Rough figures, taken from calculations and perturbed at random

formula & case & functional & binding energy in the neutral charge state [eV] \\
\hline
monoclinic HfO2 & F_O-Lu_Hf complex & approximate HSE06 & 5.3 \\